Estimates, from a fitted model

Columns: ML-estimated Debye temperature [K]; ML-estimated formation enthalpy [eV per atom]; ML-estimated coefficient of thermal conductivity [W/(cm K)]; ML-estimated highest Raman-active frequency [wavenumbers]; ML-estimated rigidity modulus [GPa]
Bi0.3PdPb1.7: 155 -0.27 0.138 147 20.5
Cr2PRu: 461 -0.44 0.077 377 101
La6CdSi15: 363 -0.56 0.186 416 44.3
Gd0.5Lu0.5Pd2Sn: 226 -0.9 0.103 190 33.7
Te15Rh17: 251 -0.42 0.147 216 42.4
YbInPd4: 226 -0.70 0.204 230 41.6
LaRe2S2: 271 -1.1 0.063 383 57
Tl0.995Cd0.005: 77.7 0.00 0.457 88.0 5.3
GaTe3: 178 -0.28 0.0112 227 16.3
Zr2Fe0.8Ni0.2: 249 -0.22 0.077 222 26.0
BaSeGa2: 234 -1.1 0.0309 226 25.0
LiRh2Tl: 267 -0.17 0.77 364 53
Ba3ZnPtO6: 324 -2.2 0.0126 601 46.2
CaZn6: 369 -0.23 0.453 247 47.0
Bi4SO9: 237 -1.4 0.0103 1065 26.3
YbNiSb2 (Cmcm, No. 63): 228 -0.70 0.157 216 35.7